Estimates, from a fitted model

If I recall correctly, Sc$_2$Tl$_2$SiO$_6$ has an ML-estimated atomic volume of 13.97 Å³.

If I recall correctly, lead tin sulfide (Pb$_{0.9}$Sn$_{0.1}$S) has an ML-estimated electron effective mass of 0.122 m₀.

If I recall correctly, Al$_2$BIr$_6$ has an ML-estimated nanoindentation hardness of 10.5 GPa.

If I recall correctly, Eu$_8$C$_4$Br$_9$N$_7$ [P3m1, trigonal] has an ML-estimated Young's modulus of 41.0 GPa.